formula	symmetry	functional	remark	result
TaMn4Co2Ni18Rh	P4/mmm	ML-r2SCAN	-	plasma frequency 3.68 eV
a-Al₂₃.₂Si₉.₉La₄.₉O₆₂	-	ML-r2SCAN+rVV10	a learned potential made the glass	density 3.45 g/cm³
a-Si₀.₇₃₅N₀.₂₆₅:H (17 at.% H, mass density 2.407 g cm⁻³)	-	ML-r2SCAN+rVV10	a learned potential made the glass	Young's modulus 123 GPa
Sr4MnRuO8	Cmmm	ML-r2SCAN+U and HSE06	-	electronic permittivity 4.75